Estimates for ideal, clean interfaces

PtSi (011) deposited on CrB4 (001)
functional: ML-predicted r²SCAN+rVV10
work of interfacial separation: 2.55 J/m^2

TiB2 (10-12) deposited on AgGaSe2 (101)
functional: ML-predicted r²SCAN+rVV10
remark: this method failed a lab check: work of separation
work of interfacial separation: 2.54 J/m^2

I4/m Ti5Te4(100) on P4/mbm Hf3Si2(110)
functional: ML-predicted r²SCAN+rVV10
work of interfacial separation: 2.7 J/m^2

TiO2 (101) (anatase structure) covered by Y (0001)
functional: ML-predicted r²SCAN+rVV10
remark: this method failed a lab check: a work of adhesion's change between two substrates
work of separation (WoS): 2.85 J/m^2

Re (0001) deposited on BaGeF6 (11-20)
functional: ML-predicted r²SCAN+rVV10
remark: this method failed a lab check: work of separation
work of interfacial separation: 0.58 J/m^2

Pt2Si3 (0001) deposited on Zr5Al3C (10-11)
functional: ML-predicted r²SCAN+rVV10
work of interfacial separation: 3.46 J/m^2

TiIr3 (111) deposited on La2O2S (0001)
functional: ML-predicted r²SCAN+rVV10
remark: this method failed a lab check: work of separation
work of interfacial separation: 1.5 J/m^2

NdCd (110) deposited on InS (010)
functional: ML-predicted r²SCAN+rVV10
remark: this method failed a lab check: work of separation
work of interfacial separation: 1.97 J/m^2